Values estimated by a neural network:

[ML-HSE06 + spin-orbit coupling] In0.3125Al0.6875As/In0.875Al0.125P interface (substrate: InP(001)) (remark: this method failed a lab check): valence band offset ΔEv (positive if lower in In0.875Al0.125P) = 0.19 eV
[ML-r2SCAN+rVV10] Zn4HgBiSb3Te11 (Cm), neutral Te-site vacancy, Te-rich chemical potentials: E_form = 1.36 eV
[ML-r²SCAN] Ba3In5 (Amm2): intraband plasma frequency = 2.17 eV
[ML-r²SCAN] a-HfO2 covered by W3Ca (remark: a learned potential made the glass): unrelaxed work of separation = 2.62 J/m^2
[ML-r2SCAN+D3] amorphous germanium-tellurium-selenium (25 at.% Ge, 45 at.% Te and 30 at.% Se) (remark: a learned potential made the glass): ΔEf = -0.03 eV atom⁻¹
[ML-r2SCAN+U] MnFeO3 (R3c): average linear thermal expansion coefficient at 300 K = 7.7 ppm/°C
[ML-DD-RSH-CAM] Ti2ZnCd3O8 (Cmm2): estimated band gap = 4.26 eV
[ML-r2SCAN+rVV10] MgF2(100)/LaOF(101) interface (remark: this method failed a lab check): work of interfacial separation = 1.12 J/m^2
[ML-r2SCAN+U] Na3NpV3O11 (C2): CBM effective mass = 7.1 m0
[ML-r2SCAN+rVV10 with HSE06 band edges] NbC(100)/AgIn5Se8(001) contact (remark: this method failed a lab check): n-SBH = -0.29 eV
[ML-r2SCAN with HSE06 band edges] PdSn/Ge(110) (remark: this method failed a lab check): n-SBH = 0.63 eV
[ML-r²SCAN] a-HfO2 covered by VIr (remark: a learned potential made the glass; this method failed a lab check): effective work function (EWF) = 4.15 eV